Surrogate-model predictions

| Compound | Theory | Remark | Work of separation W_sep [J/m2] |
|---|---|---|---|
| W5Si3(110)/Li(110) interface | ML-estimated r²SCAN+rVV10 | - | 2.38 |
| Ir3Si4(100)/BaSiN2(010) interface | ML-estimated r²SCAN+rVV10 | this method failed a lab check: work of separation | 0.65 |
| Ni(111) on V-ended VB2(0001) (aluminium diboride structure) | ML-estimated r²SCAN+rVV10 | this method has passed no lab check, and failed one on pairs that react | 5.47 |
| Pm-3m LaZn(111) on P-3m1 MgBe2N2(0001) | ML-estimated r²SCAN+rVV10 | this method failed a lab check: work of separation | 0.89 |
| Nb3Sn(110)/DyH2(110) interface | ML-estimated r²SCAN+rVV10 | - | 2.39 |
| Nb2Se(001)/Li(110) interface | ML-estimated r²SCAN+rVV10 | - | 1.24 |
| NbSi2(10-11)/FePt(101) interface | ML-estimated r²SCAN+rVV10 | - | 3.64 |
| Ca2Ta2O7(110)/YAlO3(100) interface | ML-estimated r²SCAN+rVV10 | - | 1.3 |
| Nb5Se4(110)/CuS(0001) interface | ML-estimated r²SCAN+rVV10 | - | 1.08 |
| BaSO4(100) covered by Os(0001) | ML-estimated r²SCAN+rVV10 | this method failed a lab check: a work of adhesion's change between two substrates | 0.65 |
| AlTi4N3(0001)/PbF4(001) interface | ML-estimated r²SCAN+rVV10 | this method failed a lab check: work of separation | 8.33 |
| Th(111)/TiN(100) interface | ML-estimated r²SCAN+rVV10 | - | 2.14 |
| CaZn2As2(10-11)/RbYS2(10-11) interface | ML-estimated r²SCAN+rVV10 | - | 0.57 |
| ZrSi(111) covered by Ag(111) | ML-estimated r²SCAN+rVV10 | this method has passed no lab check, and failed one on pairs that react | 2.21 |
| P21/m TaSe3(10-1) on Cmce LaOS(110) | ML-estimated r²SCAN+rVV10 | this method failed a lab check: work of separation | 0.41 |
| C49-structured TiSi2(010) covered by Be(0001) | ML-estimated r²SCAN+rVV10 | this method has passed no lab check, and failed one on pairs that react | 2.63 |
| PrPt2(110)/Nb3B2(110) interface | ML-estimated r²SCAN+rVV10 | - | 4.05 |
| RbAlF4(001)/BaSe3(001) interface | ML-estimated r²SCAN+rVV10 | - | 0.15 |
| NiGe(210) covered by NiAl(110) | ML-estimated r²SCAN+rVV10 | this method has passed no lab check, and failed one on pairs that react | 2.29 |
| YH2(111)/Cu3Sn(021) interface | ML-estimated r²SCAN+rVV10 | - | 1.66 |
| TiAl(110)/PtCoO2(0001) interface | ML-estimated r²SCAN+rVV10 | - | 6.59 |
| cubic ZnS(110)/Zn2PN3(100) interface | ML-estimated r²SCAN+rVV10 | - | 0.66 |
| Ti4O5(001)/hexagonal CdS(10-10) interface | ML-estimated r²SCAN+rVV10 | this method failed a lab check: work of separation | 0.99 |
| PtCoO2(0001)/TaSb2(20-1) interface | ML-estimated r²SCAN+rVV10 | - | 3.96 |
| Al(111)/Cu2ZnGeSe4(103) interface | ML-estimated r²SCAN+rVV10 | this method failed a lab check: work of separation | 0.92 |
| MgB-ended MgB2(10−14) covered by V(110) | ML-estimated r²SCAN+rVV10 | this method has passed no lab check, and failed one on pairs that react | 3.82 |
| K(100)/In(001) interface | ML-estimated r²SCAN+rVV10 | - | 0.8 |
| F-43m InP(100) on F-43m AlAs(100) | ML-estimated r²SCAN+rVV10 | - | 2.65 |
| F-43m CdS(110) on I-43d Sc4C3(110) | ML-estimated r²SCAN+rVV10 | - | 1.97 |
| Ti(0001)/TiSe(10-10) interface | ML-estimated r²SCAN+rVV10 | - | 2.74 |
| Fm-3m PbS(110) on Fm-3m NaI(100) | ML-estimated r²SCAN+rVV10 | - | 0.27 |
| TiAl(110)/Sm2O2S(0001) interface | ML-estimated r²SCAN+rVV10 | this method failed a lab check: work of separation | 1.58 |